| Crystal | Symmetry | Method | Hole Fröhlich parameter αh |
|---|---|---|---|
| monoclinic O8P2SrTe | P21/c | ML-r2SCAN | 8.9 |
| monoclinic BeN3OPSi | P21/m | ML-r2SCAN | 1.91 |
| orthorhombic B2F2O6SeTe | Pnma | ML-r2SCAN | 6.9 |
| triclinic BaK2Sc2Te6Zn | P-1 | ML-r²SCAN+rVV10 and r²SCAN | 1.42 |
| orthorhombic HfS3Sn | Pnma | ML-r2SCAN | 1.54 |
| cubic Er4La2S12Se3Si3 | Fm-3 | ML-r2SCAN | 2.39 |
| monoclinic Br4FrNbO | C2 | ML-r2SCAN | 4.2 |
| monoclinic BeCa2MgN4Sr2 | Pm | ML-r²SCAN+rVV10 and r²SCAN | 2.72 |
| triclinic barium pyroborate | P-1 | ML-r2SCAN | 10.5 |
| trigonal BO3Tl | P-31c | ML-r²SCAN+rVV10 and r²SCAN | 4.1 |
| triclinic Ag2Ba3Ge2La2S8Sr | P-1 | ML-r2SCAN | 2.17 |
| CaAg2SnSe2S2 | C2 | ML-r²SCAN+rVV10 and r²SCAN | 1.29 |